# Predictions of a model fitted to DFT for possibly hypothetical materials (not calculations)

With ML-r²SCAN, we obtain for the point defect Va_Co[0] in cobalt palladium boride (Co3PdB2) (space group Pma2) (Co-rich) a formation enthalpy of 1.26 eV. Calculations on the point defect Va_Al[0] in Mg-Al compound MgAl12 (space group I4/mmm) (Al-rich) with ML-r²SCAN yield a formation enthalpy of 0.55 eV. With ML-r²SCAN+rVV10, we obtain for the point defect Va_Se[0] in potassium lanthanum tin selenide (KLaSn3Se5) (space group R3m) (Se-rich) a formation enthalpy of 2.82 eV. With ML-r²SCAN, we obtain for a neutral Te vacancy in WMo2Te4Se2 (space group R3) (Te-rich) a formation enthalpy of 2.57 eV. Calculations on a neutral Cd vacancy in Ga2CdO4 (space group I41/a) (Cd-rich) with ML-r²SCAN yield a formation enthalpy of 6.34 eV. With ML-r²SCAN+rVV10, we obtain for the point defect Va_Si[0] in NaSi3As3 (space group P63/m) (Si-rich) a formation enthalpy of 1.60 eV. Calculations on the point defect Va_S[0] in cadmium zinc sulfide (CdZnS4) (space group P21/c) (S-rich) with ML-r²SCAN yield a formation enthalpy of 0.66 eV. Calculations on the point defect Va_Zr[0] in magnesium zirconium scandium silicide (Mg2Zr5Sc5Si6) (space group P4mm) (Zr-rich) with ML-r²SCAN yield a formation enthalpy of 1.96 eV. With ML-r²SCAN+rVV10, we obtain for the point defect Va_O[0] in Ti3O2S3 (space group I4/mmm) (O-rich) a formation enthalpy of 5.25 eV. Calculations on the point defect Va_Mn[0] in strontium manganese telluride (Sr2MnTe3) (space group Pnma) (Mn-rich) with ML-r²SCAN+rVV10 yield a formation enthalpy of 2.27 eV. Calculations on the point defect Va_Ba[0] in barium yttrium manganese oxide (BaYMn2O5) (space group P4/mmm) (Ba-rich) with ML-r²SCAN+U yield a formation enthalpy of 5.36 eV. Calculations on the point defect Va_W[0] in barium calcium tungstate (Ba2CaWO6) (space group P21/c) (W-rich) with ML-r²SCAN yield a formation enthalpy of 15.76 eV. With ML-r²SCAN, we obtain for the point defect Va_N[0] in scandium thallium nitride (Sc3TlN) (space group Pm-3m) (N-rich) a formation enthalpy of 5.05 eV. With ML-r²SCAN, we obtain for the point defect Va_O[0] in zinc vanadium oxide (Zn11V6O26) (space group P-1) (O-rich) a formation enthalpy of 3.89 eV. With ML-r²SCAN, we obtain for the point defect Va_Y[0] in Ba-Ag-Y-Ga compound Ba2AgY4Ga3 (space group P-4m2) (Y-rich) a formation enthalpy of 1.32 eV. With ML-r²SCAN, we obtain for the point defect Va_O[0] in barium iron oxide (Ba12Fe4O19) (space group C2/m) (O-rich) a formation enthalpy of 1.81 eV. Calculations on a neutral Sr vacancy in SrPdHg (space group P-62m) (Sr-rich) with ML-r²SCAN yield a formation enthalpy of 2.73 eV. Calculations on the point defect Va_Al[0] in Rh-Pt-Al compound Rh3PtAl4 (space group P4/mmm) (Al-rich) with ML-r²SCAN yield a formation enthalpy of 1.78 eV. Calculations on a neutral O vacancy in Na6Zn6V5SbO24 (space group P1) (O-rich) with ML-GGA-PBEsol yield a formation enthalpy of 2.12 eV. With ML-r²SCAN, we obtain for the point defect Va_Mg[0] in Pd-Ti-Mg compound Pd2TiMg (space group Fm-3m) (Mg-rich) a formation enthalpy of 2.13 eV. Calculations on the point defect Va_Y[0] in Y-Mg-Al compound Y2MgAl2 (space group Cmmm) (Y-rich) with ML-r²SCAN yield a formation enthalpy of 2.88 eV. Calculations on the point defect Va_As[0] in rhodium zinc arsenide (RhZn3As3) (space group C2/m) (As-rich) with ML-r²SCAN+rVV10 yield a formation enthalpy of 1.13 eV. Calculations on the point defect Va_Ir[0] in Li-Sr-Ir compound LiSr2Ir2 (space group Immm) (Ir-rich) with ML-GGA-PBEsol yield a formation enthalpy of 1.34 eV. Calculations on the point defect Va_Al[0] in Li-Al compound Li2Al9 (space group P21/c) (Al-rich) with ML-r²SCAN yield a formation enthalpy of 0.56 eV. Calculations on a neutral Mg vacancy in Zr5MgSn3 (space group P63/mcm) (Mg-rich) with ML-r²SCAN yield a formation enthalpy of 1.21 eV. With ML-r²SCAN, we obtain for the point defect Va_Sb[0] in yttrium niobium cobalt antimonide (YNbCo2Sb2) (space group Pmn21) (Sb-rich) a formation enthalpy of 5.10 eV. With ML-r²SCAN, we obtain for the point defect Va_Zn[0] in Ti-Zn-Ag-Ir compound Ti5Zn3Ag2Ir10 (space group P4/mmm) (Zn-rich) a formation enthalpy of 2.05 eV. With ML-r²SCAN, we obtain for the point defect Va_N[0] in mercury niobium nitride (Hg2Nb9N8) (space group R3m) (N-rich) a formation enthalpy of 1.89 eV. Calculations on a neutral Si vacancy in Hf4SiRu2Pt14 (space group P-1) (Si-rich) with ML-r²SCAN yield a formation enthalpy of 2.67 eV. With ML-r²SCAN, we obtain for the point defect Va_Cu[0] in aluminum chromium copper sulfide (AlCr3Cu3S10) (space group P-6) (Cu-rich) a formation enthalpy of 1.42 eV. Calculations on the point defect Va_Si[0] in KYSiS4 (space group P21) (Si-rich) with ML-r²SCAN+rVV10 yield a formation enthalpy of 4.45 eV. Calculations on the point defect Va_Y[0] in Y4SiP2Se (space group P2/m) (Y-rich) with ML-r²SCAN+rVV10 yield a formation enthalpy of 5.72 eV.